# Machine-learning estimates for materials that may not exist

We ran ML-r²SCAN with hybrid band edges on a GaN channel with an Y$_{0.7}$Hf$_{0.3}$O$_{1.41}$N$_{0.16}$ dielectric (remark: a learned potential made the glass; this method failed a lab check) and found that its conduction-edge offset (Y$_{0.7}$Hf$_{0.3}$O$_{1.41}$N$_{0.16}$ minus GaN) is 1.45 eV. We ran ML-r²SCAN with hybrid band edges on a GaN channel with a Mg$_{0.9}$Ho$_{0.1}$O$_{1.16}$N$_{0.5}$ dielectric (remark: a learned potential made the glass; this method failed a lab check; 4f levels left out) and found that its conduction-edge offset (Mg$_{0.9}$Ho$_{0.1}$O$_{1.16}$N$_{0.5}$ minus GaN) is 0.83 eV. We ran ML-r²SCAN with hybrid band edges on a GaN channel with a Be$_2$Tm$_2$O$_5$ dielectric (remark: a learned potential made the glass; this method failed a lab check; 4f levels left out) and found that its conduction-edge offset (Be$_2$Tm$_2$O$_5$ minus GaN) is 1.99 eV. We ran ML-r²SCAN with hybrid band edges on a WSe$_2$ monolayer channel with a Zr$_{0.8}$B$_{0.2}$O$_{1.63}$N$_{0.18}$ dielectric (remark: a learned potential made the glass; this method failed a lab check) and found that its conduction-edge offset (Zr$_{0.8}$B$_{0.2}$O$_{1.63}$N$_{0.18}$ minus WSe$_2$) is 0.99 eV. We ran ML-r²SCAN with hybrid band edges on a GaN channel with a Mo$_{0.9}$Ta$_{0.1}$O$_{2.05}$ dielectric (remark: a learned potential made the glass; this method failed a lab check) and found that its conduction-edge offset (Mo$_{0.9}$Ta$_{0.1}$O$_{2.05}$ minus GaN) is 0.67 eV. When amorphous Ga0.6P0.4O1.9 on Ga2AsSb is calculated with ML-r²SCAN with hybrid band edges (remark: a learned potential made the glass; this method failed a lab check), the conduction-edge offset (Ga$_{0.6}$P$_{0.4}$O$_{1.9}$ minus Ga$_2$AsSb) is 2.04 eV. We ran ML-r²SCAN with hybrid band edges on an In$_2$AsP channel with a Ga$_{0.6}$Y$_{0.4}$O$_{0.91}$N$_{0.39}$ dielectric (remark: a learned potential made the glass; this method failed a lab check) and found that its conduction-edge offset (Ga$_{0.6}$Y$_{0.4}$O$_{0.91}$N$_{0.39}$ minus In$_2$AsP) is 1.66 eV. When a GaAs channel with a SiO$_{0.44}$N$_{1.04}$ dielectric is calculated with ML-r²SCAN with hybrid band edges (remark: a learned potential made the glass; this method failed a lab check), the conduction-edge offset (Si$_1$O$_{0.44}$N$_{1.04}$ minus GaAs) is 2.65 eV. When a WS$_2$ monolayer channel with a Be$_{0.7}$Hf$_{0.3}$O$_{1.3}$ dielectric is calculated with ML-r²SCAN with hybrid band edges (remark: a learned potential made the glass; this method failed a lab check), the conduction-edge offset (Be$_{0.7}$Hf$_{0.3}$O$_{1.3}$ minus WS$_2$) is 2.70 eV. We ran ML-r²SCAN with hybrid band edges on a GaN channel with a Ga$_{0.6}$La$_{0.4}$O$_{1.5}$ dielectric (remark: a learned potential made the glass; this method failed a lab check) and found that its conduction-edge offset (Ga$_{0.6}$La$_{0.4}$O$_{1.5}$ minus GaN) is 1.14 eV. We ran ML-r²SCAN with hybrid band edges on a 4H-SiC channel with a Sc$_2$Ca$_2$O$_5$ dielectric (remark: a learned potential made the glass; this method failed a lab check) and found that its conduction-edge offset (Sc$_2$Ca$_2$O$_5$ minus 4H-SiC) is 0.12 eV. When amorphous Ca0.6P0.4O1.6 on GaN is calculated with ML-r²SCAN with hybrid band edges (remark: a learned potential made the glass; this method failed a lab check), the conduction-edge offset (Ca$_{0.6}$P$_{0.4}$O$_{1.6}$ minus GaN) is 3.08 eV. We ran ML-r²SCAN with hybrid band edges on a GaN channel with a Lu$_{0.8}$Sr$_{0.2}$O$_{1.4}$ dielectric (remark: a learned potential made the glass; this method failed a lab check) and found that its conduction-edge offset (Lu$_{0.8}$Sr$_{0.2}$O$_{1.4}$ minus GaN) is 1.44 eV. When an InAs channel with a CaZrO$_3$ dielectric is calculated with ML-r²SCAN with hybrid band edges (remark: a learned potential made the glass; this method failed a lab check), the conduction-edge offset (CaZrO$_3$ minus InAs) is 3.30 eV. We ran ML-r²SCAN with hybrid band edges on amorphous Sr0.6Zr0.4O1.4 on 4H-SiC (remark: a learned potential made the glass; this method failed a lab check) and found that its conduction-edge offset (Sr$_{0.6}$Zr$_{0.4}$O$_{1.4}$ minus 4H-SiC) is -0.05 eV. We ran ML-r²SCAN with hybrid band edges on a GaN channel with a LuSmO$_3$ dielectric (remark: a learned potential made the glass; this method failed a lab check; 4f levels left out) and found that its conduction-edge offset (LuSmO$_3$ minus GaN) is 1.28 eV. We ran ML-r²SCAN with hybrid band edges on amorphous Ca2Nb2O7 on GaN (remark: a learned potential made the glass; this method failed a lab check) and found that its conduction-edge offset (Ca$_2$Nb$_2$O$_7$ minus GaN) is 1.39 eV. When amorphous Sc0.8Zn0.2O1.4 on Ge is calculated with ML-r²SCAN with hybrid band edges (remark: a learned potential made the glass; this method failed a lab check), the conduction-edge offset (Sc$_{0.8}$Zn$_{0.2}$O$_{1.4}$ minus Ge) is 2.45 eV. We ran ML-r²SCAN with hybrid band edges on a GaN channel with a Ga$_{0.8}$Tm$_{0.2}$O$_{1.5}$ dielectric (remark: a learned potential made the glass; this method failed a lab check; 4f levels left out) and found that its conduction-edge offset (Ga$_{0.8}$Tm$_{0.2}$O$_{1.5}$ minus GaN) is 0.61 eV. We ran ML-r²SCAN with hybrid band edges on a GaN channel with a Ta$_{0.6}$La$_{0.4}$O$_{2.1}$ dielectric (remark: a learned potential made the glass; this method failed a lab check) and found that its conduction-edge offset (Ta$_{0.6}$La$_{0.4}$O$_{2.1}$ minus GaN) is 1.69 eV. We ran ML-r²SCAN with hybrid band edges on a GaN channel with a B$_2$O$_3$ dielectric (remark: a learned potential made the glass; this method failed a lab check) and found that its conduction-edge offset (B$_2$O$_3$ minus GaN) is 4.70 eV. When a MoS$_2$ monolayer channel with a La$_{0.8}$Si$_{0.2}$O$_{1.6}$ dielectric is calculated with ML-r²SCAN with hybrid band edges (remark: a learned potential made the glass; this method failed a lab check), the conduction-edge offset (La$_{0.8}$Si$_{0.2}$O$_{1.6}$ minus MoS$_2$) is 3.78 eV. When a GaAs channel with a Ca$_{0.6}$Zr$_{0.4}$O$_{1.4}$ dielectric is calculated with ML-r²SCAN with hybrid band edges (remark: a learned potential made the glass; this method failed a lab check), the conduction-edge offset (Ca$_{0.6}$Zr$_{0.4}$O$_{1.4}$ minus GaAs) is 1.86 eV. We ran ML-r²SCAN with hybrid band edges on a 4H-SiC channel with a Ga$_{0.6}$Er$_{0.4}$O$_{1.09}$N$_{0.27}$ dielectric (remark: a learned potential made the glass; this method failed a lab check; 4f levels left out) and found that its conduction-edge offset (Ga$_{0.6}$Er$_{0.4}$O$_{1.09}$N$_{0.27}$ minus 4H-SiC) is -0.56 eV. When a WS$_2$ monolayer channel with a N$_{0.8}$Ta$_{0.2}$O$_{2.5}$ dielectric is calculated with ML-r²SCAN with hybrid band edges (remark: a learned potential made the glass; this method failed a lab check), the conduction-edge offset (N$_{0.8}$Ta$_{0.2}$O$_{2.5}$ minus WS$_2$) is 0.65 eV. We ran ML-r²SCAN with hybrid band edges on a WSe$_2$ monolayer channel with a Ca$_{0.9}$Al$_{0.1}$O$_{1.05}$ dielectric (remark: a learned potential made the glass; this method failed a lab check) and found that its conduction-edge offset (Ca$_{0.9}$Al$_{0.1}$O$_{1.05}$ minus WSe$_2$) is 2.62 eV. When a WSe$_2$ monolayer channel with a Ga$_2$Zn$_2$O$_5$ dielectric is calculated with ML-r²SCAN with hybrid band edges (remark: a learned potential made the glass; this method failed a lab check), the conduction-edge offset (Ga$_2$Zn$_2$O$_5$ minus WSe$_2$) is -0.35 eV. We ran ML-r²SCAN with hybrid band edges on a GaN channel with a Ca$_{0.8}$Nb$_{0.2}$O$_{1.11}$N$_{0.12}$ dielectric (remark: a learned potential made the glass; this method failed a lab check) and found that its conduction-edge offset (Ca$_{0.8}$Nb$_{0.2}$O$_{1.11}$N$_{0.12}$ minus GaN) is 1.18 eV. We ran ML-r²SCAN with hybrid band edges on a GaN channel with a Nb$_{0.6}$Ta$_{0.4}$O$_{2.5}$ dielectric (remark: a learned potential made the glass; this method failed a lab check) and found that its conduction-edge offset (Nb$_{0.6}$Ta$_{0.4}$O$_{2.5}$ minus GaN) is 0.85 eV. When a 3C-SiC channel with a ScO$_{1.29}$N$_{0.14}$ dielectric is calculated with ML-r²SCAN with hybrid band edges (remark: a learned potential made the glass; this method failed a lab check), the conduction-edge offset (Sc$_1$O$_{1.29}$N$_{0.14}$ minus 3C-SiC) is 2.24 eV. When amorphous Sc0.6Ga0.4O1.5 on InGaP2 is calculated with ML-r²SCAN with hybrid band edges (remark: a learned potential made the glass; this method failed a lab check), the conduction-edge offset (Sc$_{0.6}$Ga$_{0.4}$O$_{1.5}$ minus InGaP$_2$) is 1.36 eV. When amorphous Dy0.6Hf0.4O1.7 on InP is calculated with ML-r²SCAN with hybrid band edges (remark: a learned potential made the glass; this method failed a lab check; 4f levels left out), the conduction-edge offset (Dy$_{0.6}$Hf$_{0.4}$O$_{1.7}$ minus InP) is 2.53 eV.